{"compound": "amorphous Nb48Sn38Y9In5 oxide", "method": "ML-r²SCAN+rVV10", "remark": "a learned potential made the glass", "formation energy E_f [eV/atom]": -2.5}
{"compound": "amorphous silicon-arsenic-selenium (8 at.% Si, 30 at.% As and 62 at.% Se)", "method": "ML-r²SCAN+rVV10", "remark": "a learned potential made the glass", "formation energy E_f [eV/atom]": -0.1}